Estimates for ideal, clean interfaces

| Crystal | Functional | Remark | Separation work [J/m^2] |
|---|---|---|---|
| orthorhombic Pd$_{7}$Se$_{4}$(010)/orthorhombic perovskite BaTiO$_{3}$(100) interface | estimated r2SCAN+rVV10 | this method failed a lab check: work of separation | 1.1 |
| monoclinic Al$_{2}$O$_{3}$(100)/monoclinic YTaO$_{4}$(010) interface | estimated r2SCAN+rVV10 | - | 0.45 |
| cubic Pd$_{13}$Te$_{3}$(100)/cubic YPd$_{3}$(100) interface | estimated r2SCAN+rVV10 | - | 3.26 |
| tetragonal ZrAl$_{3}$(001)/CsCl-type YbPd(111) interface | estimated r2SCAN+rVV10 | - | 3.39 |